Estimates, from a fitted model

Columns: ML-estimated band gap [eV]; ML-estimated formation enthalpy [eV per atom]; ML-estimated bulk modulus K [GPa]; ML-estimated coefficient of thermal conductivity [W/(m K)]; ML-estimated Debye temperature Θ_D [K]
Ce₈O₁₅Sb₂, 2.63 -3.4 110 2.14 360
BaGeK₂S₄, 3.79 -1.5 27 1.24 230
CsSb₂S₃.₇₆O₀.₂₄, 2.00 -0.63 19 0.62 170
ZnS₀.₉₄Se₀.₀₆, 3.47 -1.0 76 10.0 340
Bi₂Cl₈Pb₃Se₂, 2.12 -1.0 30 0.421 150
B₀.₈C₀.₂N, 5.58 -0.9 110 41.7 870
Mg₀.₈₅Cd₀.₁₅CO₃, 6.05 -2.2 110 4.17 590
Cs0.75Li0.25TiAsO5, 3.34 -2.4 70 1.80 400